Output of a DFT surrogate for materials that may not exist.

ML-DD-RSH-CAM run on strontium zirconium selenide (SrZrSe3) (#62), missing selenium atom (remark: further charges may be stable) finished: (0/−) acceptor level above the valence band = 1.50 eV
ML-r2SCAN with HSE06 band edges run on lanthanum oxyselenide (La2O2Se) (#164), nitrogen substitutional on oxygen (remark: further charges may be stable) finished: (0/−) acceptor level above the valence band = 0.73 eV